According to ML-r²SCAN+rVV10 with HSE06 band edges, SrF₂ (111) [Fm-3m] grown on Si₃Ge (210) [P-4m2] [diamond structure (310)] has a barrier height for holes going from SrF₂ to Si₃Ge of -6.05 eV.
At the ML-RPBE level, the (010) surface of SnIn₂SrN₄ (Pmn2₁) shows a hydrogen adsorption energy calculated with the RPBE functional of -0.77 eV.
At the ML-r²SCAN+U level, Ta₁₆Ni₇AgO₄₈ (P2₁) shows a B0 of 198 GPa.
At the ML-r2SCAN meta-GGA level, the (112) surface of Ca₃O₅Si (I4/mcm) shows an E_vac − E_VBM of 3.49 eV.
According to ML-r²SCAN with HSE06's shift, amorphous Hf₀.₇₇Mg₀.₂₃O₀.₃₂N₀.₉₇ (remark: a learned potential made the glass; this method failed a lab check) has an estimated E_Tauc of 2.97 eV.
According to ML-HSE06 hybrid DFT, GaAl4Sb5 (P21) has an estimated bandgap of 1.61 eV.
According to ML-r2SCAN meta-GGA, Pt as a dilute alloying solute in alpha-chromium has a solution enthalpy referenced to the pure solute element of -0.20 eV.
At the ML-r2SCAN meta-GGA level, SiO₂/HfO₂ (amorphous, oxide dipole layer with Na/Mo = 75/25) (remark: a learned potential made the glass; this method failed a lab check; the HfO2 is largely crystalline) shows a threshold voltage shift of -1.397 V.
At the ML-r²SCAN with hybrid band edges level, a-Sc₀.₉Ge₀.₁O₁.₅₅/single-layer WS₂ (remark: a learned potential made the glass; this method failed a lab check) shows a barrier height for electrons going from WS₂ to Sc₀.₉Ge₀.₁O₁.₅₅ of 2.25 eV.
At the ML-r²SCAN+rVV10 level, S12H8CuIB4 (P-1) shows an E_form of -0.27 eV per atom.
According to ML-r²SCAN+rVV10, the (001) surface of Tm2InSe4Cl (C2/m) has a surface energy σ of 0.28 J m⁻².
According to ML-HSE06 hybrid DFT, LiVO₃·H₂O (P2₁/m) has an estimated bandgap of 4.45 eV.
At the ML-r²SCAN+rVV10 level, 2L-MgMoTeS₆ (remark: this method failed a lab check) shows a work of adhesion (Wad) of 0.288 J m⁻².
According to an ML model of the study of a defect (r²SCAN, against HSE06's band edges), Al substituting for Ge (Al_Ge) in MgCaGe₂P₄ (I-4) (remark: further charges may be stable) has a ΔHf of the defect at EF = E_VBM + Eg/2 in its most favorable growth limit of 0.58 eV.
At the ML-r2SCAN meta-GGA level, SnH₂ (I-42d) shows an estimated bandgap of 2.04 eV.
According to ML-r2SCAN meta-GGA, Ga₂Sr₂GeO₇ (P2₁) has an optical dielectric constant calculated with r2SCAN of 3.13.
According to ML-r²SCAN+rVV10, the (11-20) surface of ordered Hg₀.₂Mg₀.₈Te (P3m1) has an E_vac − E_VBM of 5.63 eV.
According to ML-r²SCAN with HSE06 band edges, W2B on α-Ga2O3(11-20) (remark: this method failed a lab check) has an n-type Schottky barrier of 0.31 eV.
At the ML-r2SCAN meta-GGA level, VCr2 (Cmcm) (remark: without LO-TO splitting) shows a highest Γ-point phonon frequency of 308 cm^-1.
At the ML-r2SCAN meta-GGA level, CaAl4Si2O11 (Cc) shows an electron effective mass m* of 0.46 m0.
According to ML-r²SCAN with HSE06 band edges, Eu substituting for Sr (Eu_Sr) in ScBiSr₂O₆ (P2₁/c) (in the growth that favours it most) (remark: further charges may be stable) has a formation energy (EF = Eg/2) of -0.19 eV.
At the ML-r2SCAN meta-GGA level, the YPt₃/InP (100) interface shows an interfacial energy γ of 0.03 J m⁻².
At the ML-HSE06 with spin-orbit coupling where it matters, over all directions level, Sn₃Zn₄MgHg₃PbO₁₆ (P1) shows an electron effective mass m* of 0.229 m0.
According to ML-r²SCAN+rVV10 with HSE06 band edges, P42/mmc PtS(100) on Pnma SnSe(100) has a barrier height for holes going from PtS to SnSe of 0.02 eV.
According to ML-r2SCAN meta-GGA, the (11-20) surface of Sc₃Co₂Ge₁₀W₃ (R3m) has a ΔE_F* (r2SCAN) of -1.97 eV.
At the ML-HSE06 hybrid DFT level, Sb substituting for Se (Sb_Se) in ordered ZnS₀.₅Se₀.₅ (I-42d) (remark: further charges may be stable) shows a transition level ε(0/−) measured from the VBM of 1.16 eV.
At the ML-r2SCAN meta-GGA level, amorphous W₅₄Ir₃₇Au₉ (remark: a learned potential made the glass) shows a formation energy per atom (E_form) of 0.16 eV per atom.
According to ML-r²SCAN+rVV10, the (001) surface of CsYN₄H₈ (P4/n) (from the bulk band edges) has an E_vac − E_VBM of 4.16 eV.
According to ML-r²SCAN+rVV10, Sn₃Zn₃P₄ (P1) has an electron effective mass m* of 0.249 m0.
At the ML-HSE06 + spin-orbit coupling level, the interface of GaSb₀.₅As₀.₅ with GaP₀.₀₆₂₅As₀.₉₃₇₅, pseudomorphic on GaAs(001) (remark: this method failed a lab check) shows a barrier height for electrons going from GaAs₀.₅Sb₀.₅ to GaAs₀.₉₃₇₅P₀.₀₆₂₅ of -0.17 eV.
At the ML-r²SCAN+D3 level, amorphous S₄₁Se₃₄Ge₁₈Si₇ (remark: a learned potential made the glass) shows a formation energy per atom (ΔEf) of -0.23 eV per atom.
According to ML-HSE06 hybrid DFT, PdAgSe₂ (R-3m) has an estimated bandgap of 0.00 eV.